Estimates, from a fitted model

For each compound: ML-estimated heat conductivity [W m⁻¹ K⁻¹]; ML-estimated volume per atom [Å^3]; ML-estimated bulk modulus [gigapascals]; ML-estimated CTE [10⁻⁶ K⁻¹]; ML-estimated Debye temperature θ_D [K]
La2Nb2O7F2 = 1.64, 13.74, 120, 10.3, 385
Cu3SiP7 = 3.88, 16.96, 90, 8.9, 433
ZrTe1.2Se1.8 = 6.8, 25.6, 44, 13.3, 201
Ca3GaP3 = 2.47, 23.2, 56, 13.2, 381
Cd2Ge0.95Si0.05 = 5.2, 22.8, 60, 18.6, 224
AlIr4S8 = 6.1, 16.44, 150, 7.2, 353
Zn0.84Cd0.16S = 5.2, 20.6, 74, 6.9, 314
LiSm4Cu2BrO11 = 1.71, 12.55, 120, 12.9, 384
VB4BrO8 = 4.49, 12.40, 46, 10.9, 455
BaCS3 = 1.08, 24.3, 26, 23.8, 206
NbGeSn = 9.5, 19.12, 120, 11.0, 339
Ba6In3Sb7 = 0.82, 36.5, 33, 15.3, 175
Eu2Ti2Se5S2 = 1.04, 22.9, 59, 12.5, 225
Cs2AgBr3 (R-3, no. 148) = 0.306, 38.7, 14, 34.7, 111
MgTi2(AsO5)2 = 3.20, 12.02, 100, 7.1, 538
Zr3Ni3P4 = 7.6, 14.34, 170, 10.5, 472